BaCa24Al6Cu2Pd6 (100) in C2/m / ML-RPBE / Ead of Cl using RPBE -2.77 eV
GaAs (110) contacted by ZrAl3 / ML-r²SCAN with HSE06 band edges (remark: this method failed a lab check) / electron Schottky barrier 0.53 eV
RaZnInPTe2 in P2221 / ML-HSE06 hybrid DFT / estimated E_gap 1.47 eV
Ba2LiCa2Np3O12 in Fddd / ML-r²SCAN+U / bulk modulus K 103 GPa